Learned estimates of DFT results for materials that may not exist (not simulated directly).

When Ni3Sn4 on c-BN(110) is calculated with ML-DFT (r2SCAN), the interfacial energy is 3.71 J/m^2.

We ran ML-hybrid DFT (HSE06) on N on Se's site in Cd2ZnSe2Te in Cmc21 (remark: further charges may be stable) and found that its (0/−) level relative to the valence band maximum is 0.08 eV.

We ran ML-r²SCAN with HSE06's shift on amorphous 31.7Al2O3-56.1HfO2-12.2Y2O3 (mol%) (remark: a learned potential made the glass; this method failed a lab check) and found that its estimated Tauc gap energy ET is 5.75 eV.

When Zr2AgGa2 in C2/m is calculated with ML-DFT (r2SCAN), the modulus of rigidity is 61 GPa.

We ran ML-r²SCAN+rVV10 on the ZrN(100)/1L-MoSe2 contact and found that its Wad (unrelaxed) is 1.13 J/m^2.

We ran ML-r²SCAN+rVV10 on amorphous Sb39As17Te44 (remark: a learned potential made the glass) and found that its material density is 5.81 g/cc.

When amorphous 52.9HfO2-25Y2O3-22.1Al2O3 (mol%) is calculated with ML-r²SCAN+rVV10 (remark: a learned potential made the glass), the material density is 6.42 g/cc.

We ran ML-r²SCAN+rVV10 on TiMnRuSb in F-43m and found that its modulus of rigidity is 114 GPa.

When the (110) surface of MnFe4C3 in Im-3m is calculated with ML-DFT (r2SCAN), the surface energy γ is 1.66 J/m^2.

We ran ML-hybrid DFT (HSE06) on BaAl2S4 in I422 and found that its ε_inf is 4.06.

We ran ML-r²SCAN+rVV10 on amorphous 59La2O3-41Al2O3 (mol%) (remark: a learned potential made the glass) and found that its Young modulus is 89 GPa.

We ran ML-r²SCAN+U+rVV10 on GaO(OH) in Cmc21 (at 300 K) and found that its lattice thermal conductivity κ_pure of isotopically pure material is 15.1 W/mK.

When La4Ti3O12(01-12) on top of NbTe4(100) is calculated with ML-r²SCAN+rVV10 (remark: this method failed a lab check), the work of interfacial separation is 0.42 J/m^2.

When Ti2Co2Ni in Cmcm is calculated with ML-DFT (r2SCAN), the intraband plasma frequency is 2.93 eV.

When interstitial zinc (Zn_i) in ZnSiO3 in R-3 is calculated with ML-hybrid DFT (HSE06) (remark: further charges may be stable), the (+/0) level relative to the valence band maximum is 5.37 eV.

We ran ML-r²SCAN with HSE06 band edges on W5Si3 on Si(001), with segregated Ga (remark: this method failed a lab check) and found that its ΦBn is 0.61 eV.

We ran ML-DFT (r2SCAN) on a crystalline Ti3HfN4/a-Al2O3 gate stack (remark: a learned potential made the glass; this method failed a lab check) and found that its WF_eff is 3.27 eV.

We ran ML-r²SCAN+rVV10 with HSE06 band edges on selenium substituting for antimony (SeSb) in Ba2AgSb in Fm-3m (remark: further charges may be stable) and found that its (+/0) level relative to the valence band maximum is 0.40 eV.

When Fm-3m RbF(100) on C2/m ZnV2O6(001), fit 2 is calculated with ML-r²SCAN+rVV10 with HSE06 band edges, the Ev(RbF) - Ev(ZnV2O6) is -1.42 eV.

When PdGa on β-Ga2O3(100) is calculated with ML-r²SCAN with HSE06 band edges (remark: this method failed a lab check), the ΦBn is 0.56 eV.

We ran ML-r²SCAN+rVV10 on Pm-3m Ca3SnO(110) on I-42d CuGaSe2(101) (remark: this method failed a lab check) and found that its work of interfacial separation is 1.22 J/m^2.

When amorphous Au67Ga11Zr11Al11 is calculated with ML-DFT (r2SCAN) (remark: a learned potential made the glass), the material density is 13.28 g/cc.

We ran an ML model of a dielectric-dependent hybrid + spin-orbit coupling on the AgSbO3/BaxPb1−xTiO3 (x = 0.5) interface on SrTiO3(001) (remark: this method failed a lab check) and found that its Ec(Ba0.5Pb0.5TiO3) - Ec(AgSbO3) is 1.89 eV.

When SrCuSbS3 in Pmn21 is calculated with ML-hybrid DFT (HSE06), the ε_inf is 7.15.

When a HoHg(110) contact to ThS2(100) is calculated with ML-r²SCAN+rVV10 with HSE06 band edges (remark: this method failed a lab check; 4f levels left out), the ΦBn is -0.31 eV.

When Nb3Co4Ag3Pt8 in C2/m is calculated with ML-r²SCAN+rVV10, the modulus of rigidity is 83 GPa.

When LiAl3N2O2F12 in R-3m is calculated with ML-r²SCAN+rVV10 and HSE06, the static relative permittivity is 4.97.

When amorphous Mg39Zr35Sc26 oxynitride with 81% N is calculated with ML-DFT (r2SCAN) (remark: a learned potential made the glass), the static dielectric constant is 22.0.

When a stack of two Re3I4Cl monolayers is calculated with ML-r²SCAN+rVV10 (remark: this method failed a lab check), the interlayer separation energy is 0.256 J/m^2.

We ran ML-DFT (r2SCAN) on a (102)-oriented surface of Ag7In8SnTe16 in I-4 and found that its surface energy γ is 0.26 J/m^2.

When a largely disordered BeMo/a-HfO2 gate stack is calculated with ML-DFT (r2SCAN) (remark: a learned potential made the glass; this method failed a lab check), the WF_eff is 3.89 eV.

We ran ML-DFT (r2SCAN) on Y3Be3Cu28Si2Ge5 in C2/m and found that its modulus of rigidity is 60 GPa.